Surrogate-model predictions

Within estimated r2SCAN+rVV10, Fm-3m Al(110) on P63/mmc Hf3Al3C5(0001) is found to have an ideal work of separation of 2.03 J/m^2.